Estimates, from a fitted model

For each compound: ML-estimated elastic constant C44 [GPa]; ML-estimated polycrystalline shear modulus [GPa]; ML-estimated Debye temperature Θ_D [kelvin]; ML-estimated total thermal conductivity [W/(m K)]; ML-estimated maximum zone-centre phonon frequency [cm-1]
Ho4Ge4P2O17 is 42 57 444 2.65 985
Zr3As4 is 60 61 338 3.50 272
Pt$_{0.97}$In$_{0.03}$ (space group Fm-3m) is 76 61 231 48.3 196
Al$_{67}$Cu$_{11.1}$Cr$_{21.9}$ is 71 70 521 13.6 384
YNO$_4$ is 36 34.8 434 4.41 1331
AgGaS$_{1.2}$O$_{0.8}$ is 26 22.7 249 0.89 676
AgLuRb$_2$Cl$_6$ is 7.6 10.7 171 0.59 300
Pt0.75Pd0.25Sb0.57Bi1.35 (space group Pa-3) is 29 35.3 197 6.2 176
Ti$_{0.23}$V$_{0.77}$ is 39 37.9 340 15.3 284
CrKCl$_4$ is 6.6 8.9 206 1.38 372
Y$_3$N$_2$ is 29 56 406 25.1 454
Pb0.7Bi0.3 is 10 10.7 102 9.6 77.8
MnEuAsO is 37 36.6 259 3.09 407
MgO$_9$Sr$_3$Ta$_2$ is 90 88 453 2.98 851
TiAlCr2N2 is 130 117 665 8.5 598
Mo0.65Al0.35 (space group Im-3m) is 110 109 490 23.7 376